Surrogate-model predictions

ML-predicted r²SCAN+rVV10 run on ScB₂(11-20)/YAg(111) stack finished: work of separation = 2.9 J/m²
ML-predicted r²SCAN+rVV10 run on Mo(110)/MgB₂(10−11) interface (remark: this method has passed no lab check, and failed one on pairs that react) finished: work of separation = 4 J/m²
ML-predicted r²SCAN+rVV10 run on P-3m1 Pd3P2S8(0001) on R-3m KErS2(0001) finished: work of separation = 0.3 J/m²
ML-predicted r²SCAN+rVV10 run on Pd(100)/Cr₅B₃(101) stack finished: work of separation = 4.9 J/m²
ML-predicted r²SCAN+rVV10 run on TaB₂(0001)/PdCu₃(100) stack finished: work of separation = 4.6 J/m²
ML-predicted r²SCAN+rVV10 run on P-3m1 TiS2(0001) on P42/mmc PtS(100) finished: work of separation = 1.2 J/m²
ML-predicted r²SCAN+rVV10 run on Mg(0001)/WO₃(001) interface (remark: this method failed a lab check: a work of adhesion's change between two substrates) finished: work of separation = 1.9 J/m²
ML-predicted r²SCAN+rVV10 run on NdTe(100)/PbBrF(001) stack (remark: this method failed a lab check: work of separation) finished: work of separation = 0.4 J/m²
ML-predicted r²SCAN+rVV10 run on MgB₂(10-10)/ZrB₁₂(111) stack finished: work of separation = 3.9 J/m²
ML-predicted r²SCAN+rVV10 run on F-43m YNiSb(110) on I41/amd LuVO4(100) finished: work of separation = 1.5 J/m²
ML-predicted r²SCAN+rVV10 run on TmIn₃(111)/Ru(10-10) stack finished: work of separation = 3.6 J/m²
ML-predicted r²SCAN+rVV10 run on FeCo(110)/Pd₃Sn(111) stack finished: work of separation = 3.4 J/m²
ML-predicted r²SCAN+rVV10 run on Pm(0001)/Mo₃B₂(110) stack finished: work of separation = 3.8 J/m²
ML-predicted r²SCAN+rVV10 run on Cr₅B₃(001)/Ba₃GeO(010) stack (remark: this method failed a lab check: work of separation) finished: work of separation = 1.6 J/m²
ML-predicted r²SCAN+rVV10 run on C2/m NbAs2(10-1) on P6/mmm YCu5(0001) finished: work of separation = 2.5 J/m²
ML-predicted r²SCAN+rVV10 run on P63/mmc Hf3Al3C5(0001) on P42/mnm GeO2(100) (remark: this method failed a lab check: work of separation) finished: work of separation = 3.1 J/m²
ML-predicted r²SCAN+rVV10 run on RuAl(110)/Sr(0001) stack finished: work of separation = 2.2 J/m²
ML-predicted r²SCAN+rVV10 run on ScSb(100)/MnPt(101) stack finished: work of separation = 2.2 J/m²
ML-predicted r²SCAN+rVV10 run on Ti₂AlN(0001)/Ta₂C(10-10) stack finished: work of separation = 7.6 J/m²
ML-predicted r²SCAN+rVV10 run on Fm-3m Cu(100) on P-3m1 Rb2PtC2(10-10) (remark: this method failed a lab check: work of separation) finished: work of separation = 0.5 J/m²
ML-predicted r²SCAN+rVV10 run on TiRu(100)/Tl₂PtCl₆(100) stack (remark: this method failed a lab check: work of separation) finished: work of separation = 2.7 J/m²
ML-predicted r²SCAN+rVV10 run on GaGeTe(0001)/rhombohedral Al₂O₃(0001) stack finished: work of separation = 0.4 J/m²
ML-predicted r²SCAN+rVV10 run on CdSiAs₂(110)/Rb₂O(111) stack finished: work of separation = 0.4 J/m²
ML-predicted r²SCAN+rVV10 run on NaLuS₂(10-14)/AlP(110) stack finished: work of separation = 0.9 J/m²
ML-predicted r²SCAN+rVV10 run on cubic La(110)/MoC(10-10) stack finished: work of separation = 3.6 J/m²
ML-predicted r²SCAN+rVV10 run on Ca₃Ti₂O₇(100)/CaTiO₃(010) stack finished: work of separation = 3 J/m²
ML-predicted r²SCAN+rVV10 run on In(110)/Er₂O₂Se(0001) stack (remark: this method failed a lab check: work of separation) finished: work of separation = 0.7 J/m²
ML-predicted r²SCAN+rVV10 run on Ru(0001)/RuAl(100) stack finished: work of separation = 5.2 J/m²
ML-predicted r²SCAN+rVV10 run on NiAl(110) on TiSi2(001) (C54 structure) (remark: this method has passed no lab check, and failed one on pairs that react) finished: work of separation = 3.2 J/m²
ML-predicted r²SCAN+rVV10 run on NiAl(111)/ThIr₅(0001) stack finished: work of separation = 5 J/m²
ML-predicted r²SCAN+rVV10 run on Ba₂Nb₅O₉(001)/V₅Si₃(100) stack finished: work of separation = 2.5 J/m²
ML-predicted r²SCAN+rVV10 run on Pm-3m RuAl(100) on Fdd2 Ba3P4(110) (remark: this method failed a lab check: work of separation) finished: work of separation = 3.6 J/m²